Machine-learning estimates, not calculations

P4/mbm KAlF4(102) covered by Pnma SrCaGe(101)
functional: ML-r2SCAN+rVV10
ideal work of separation (W_sep): 0.69 J/m²

P4/mbm V3B2(100) covered by Im-3m Mo(110)
functional: ML-r2SCAN+rVV10
ideal work of separation (W_sep): 5.71 J/m²

I-42d CuInSe2(101) on F-43m LuNiSb(110)
functional: ML-r2SCAN+rVV10
ideal work of separation (W_sep): 1.55 J/m²

Nb(110)/ZrSi2(001) (C49 structure) interface
functional: ML-r2SCAN+rVV10
remark: this method has passed no lab check, and failed one on pairs that react
separation work: 3.58 J/m²

Pm-3m YbIn(111) on Fm-3m Ir(111)
functional: ML-r2SCAN+rVV10
ideal work of separation (W_sep): 3.4 J/m²

Pbam Pb3O4(100) covered by Fm-3m Co2MnSi(111)
functional: ML-r2SCAN+rVV10
remark: this method failed a lab check: work of separation
ideal work of separation (W_sep): 2.5 J/m²

I41/amd Sn(100) covered by I4/mmm VNi3(112)
functional: ML-r2SCAN+rVV10
ideal work of separation (W_sep): 2.95 J/m²

R-3m B6O(0001) covered by Pm-3m Fe4N(100)
functional: ML-r2SCAN+rVV10
remark: this method failed a lab check: work of separation
ideal work of separation (W_sep): 4.03 J/m²

P63/mmc Dy(0001) covered by P21/c Co2Al9(001)
functional: ML-r2SCAN+rVV10
ideal work of separation (W_sep): 2.96 J/m²

P63mc BeO(10-10) covered by P-3m1 TiS2(0001)
functional: ML-r2SCAN+rVV10
ideal work of separation (W_sep): 0.34 J/m²

R-3m BaTiF6(11-20) covered by Fm-3m ScSb(100)
functional: ML-r2SCAN+rVV10
remark: this method failed a lab check: work of separation
ideal work of separation (W_sep): 0.38 J/m²

I4/mmm Bi2O2Se(101) covered by Pmn21 Ag3AsS4(010)
functional: ML-r2SCAN+rVV10
ideal work of separation (W_sep): 0.44 J/m²